A fitted model's guesses for known or invented materials.

Q: What does ML-DFT (r2SCAN) give for tetragonal NiPtTa7 (P4/mmm, No. 123)?
A: The mean linear thermal expansion at 300 K is 6.5 ppm/K.

Task: estimate the ML-DFT (r2SCAN) result for triclinic Ga3InO6 (P-1, No. 2).
Answer: mean linear thermal expansion at 300 K 5.2 ppm/K

Task: estimate the ML-r2SCAN, quasi-harmonic to first order result for rhombohedral C3Ga2Nb5 (R-3m, No. 166).
Answer: mean linear thermal expansion at 300 K by r2SCAN 6.7 10⁻⁶/K

Q: What does ML-r2SCAN, quasi-harmonic to first order give for ScNiC2 (P4/mmm)?
A: The mean linear thermal expansion at 300 K by r2SCAN is 8.7 10⁻⁶/K.

Task: estimate the ML-r2SCAN, quasi-harmonic to first order result for monoclinic PdSiY2 (P21/m, No. 11).
Answer: mean linear thermal expansion at 300 K by r2SCAN 10.4 10⁻⁶/K

Q: What does ML-r2SCAN, quasi-harmonic to first order give for hexagonal O9Si3SrTi (P-6c2, No. 188)?
A: The mean linear thermal expansion at 300 K by r2SCAN is 2.7 10⁻⁶/K.

Task: estimate the ML-DFT (r2SCAN) result for Ra3V2O8 (Cmce).
Answer: mean linear thermal expansion at 300 K 13.7 ppm/K

Q: What does ML-r2SCAN, quasi-harmonic to first order give for Ce3GaC (Pm-3m)?
A: The mean linear thermal expansion at 300 K by r2SCAN is 8.9 10⁻⁶/K.

Task: estimate the ML-r2SCAN, quasi-harmonic to first order result for monoclinic O6PtSnSr2 (Cm, No. 8).
Answer: mean linear thermal expansion at 300 K by r2SCAN 7.3 10⁻⁶/K

Task: estimate the ML-DFT (r2SCAN) result for Ba5Np4O15 (P-3m1).
Answer: mean linear thermal expansion at 300 K 11.2 ppm/K

Q: What does ML-r2SCAN, quasi-harmonic to first order give for tetragonal Be8C6HfTi (I4/mmm, No. 139)?
A: The mean linear thermal expansion at 300 K by r2SCAN is 7.6 10⁻⁶/K.

Task: estimate the ML-r2SCAN, quasi-harmonic to first order result for rhombohedral NiOs3Y2 (R-3m, No. 166).
Answer: mean linear thermal expansion at 300 K by r2SCAN 7.3 10⁻⁶/K

Task: estimate the ML-DFT (r2SCAN) result for SrMg4 (I4/m).
Answer: mean linear thermal expansion at 300 K 21.0 ppm/K

Task: estimate the ML-r2SCAN, quasi-harmonic to first order result for tetragonal AuNiOs6Zn4 (I4/m, No. 87).
Answer: mean linear thermal expansion at 300 K by r2SCAN 8.6 10⁻⁶/K

Q: What does ML-DFT (r2SCAN) give for orthorhombic CaO6Se3 (Immm, No. 71)?
A: The mean linear thermal expansion at 300 K is 18.2 ppm/K.

Task: estimate the ML-r2SCAN, quasi-harmonic to first order result for rhombohedral La3Ni7P2 (R-3m, No. 166).
Answer: mean linear thermal expansion at 300 K by r2SCAN 13.8 10⁻⁶/K

Q: What does ML-DFT (r2SCAN) give for Zn4B6O12Se (I-43m)?
A: The mean linear thermal expansion at 300 K is 3.6 ppm/K.

Task: estimate the ML-DFT (r2SCAN) result for tetragonal BaO12Sb2Sc4 (I4/m, No. 87).
Answer: mean linear thermal expansion at 300 K 7.0 ppm/K

Task: estimate the ML-r2SCAN, quasi-harmonic to first order result for Mo2CoB2 (Immm).
Answer: mean linear thermal expansion at 300 K by r2SCAN 5.7 10⁻⁶/K

Q: What does ML-DFT (r2SCAN) give for orthorhombic LaMnRh3Si2Zn (Cmcm, No. 63)?
A: The mean linear thermal expansion at 300 K is 10.0 ppm/K.

Q: What does ML-DFT (r2SCAN) give for triclinic C3BiH9 (P-1, No. 2)?
A: The mean linear thermal expansion at 300 K is 28.8 ppm/K.

Q: What does ML-r2SCAN, quasi-harmonic to first order give for triclinic Al3CaMg9 (P1, No. 1)?
A: The mean linear thermal expansion at 300 K by r2SCAN is 18.9 10⁻⁶/K.

Task: estimate the ML-DFT (r2SCAN) result for L21 Cu2InLa.
Answer: mean linear thermal expansion at 300 K 21.3 ppm/K

Q: What does ML-r2SCAN, quasi-harmonic to first order give for orthorhombic O8PbSn3 (Immm, No. 71)?
A: The mean linear thermal expansion at 300 K by r2SCAN is 4.0 10⁻⁶/K.

Q: What does ML-DFT (r2SCAN) give for monoclinic Cd7InMgNaSe10 (P2/m, No. 10)?
A: The mean linear thermal expansion at 300 K is 10.6 ppm/K.

Q: What does ML-r2SCAN, quasi-harmonic to first order give for orthorhombic AsGaO8Zr2 (Pbca, No. 61)?
A: The mean linear thermal expansion at 300 K by r2SCAN is 5.7 10⁻⁶/K.

Task: estimate the ML-r2SCAN, quasi-harmonic to first order result for rhombohedral Ga2Se2U3 (R-3m, No. 166).
Answer: mean linear thermal expansion at 300 K by r2SCAN 11.8 10⁻⁶/K

Task: estimate the ML-DFT (r2SCAN) result for cubic Cr4Ge6Ir7 (Im-3m, No. 229).
Answer: mean linear thermal expansion at 300 K 9.6 ppm/K

Task: estimate the ML-DFT (r2SCAN) result for tetragonal AsCa5F13Pb2Zn (P4/nmm, No. 129).
Answer: mean linear thermal expansion at 300 K 19.1 ppm/K

Task: estimate the ML-DFT (r2SCAN) result for orthorhombic As3Ba3OTa (Pnma, No. 62).
Answer: mean linear thermal expansion at 300 K 12.2 ppm/K

Q: What does ML-r2SCAN, quasi-harmonic to first order give for tetragonal Hf4N5Ta (I4/m, No. 87)?
A: The mean linear thermal expansion at 300 K by r2SCAN is 6.8 10⁻⁶/K.

Q: What does ML-r2SCAN+rVV10, quasi-harmonic to first order give for tetragonal Bi2K3Na3 (P4/nmm, No. 129)?
A: The mean linear thermal expansion at 300 K by r2SCAN is 38.0 10⁻⁶/K.